# Values estimated by a neural network for possibly hypothetical materials

At the ML-r2SCAN+rVV10 level, the Ba2AgNSe(11-28) surface in P63/mmc shows a surface energy σ of 0.67 J m-2.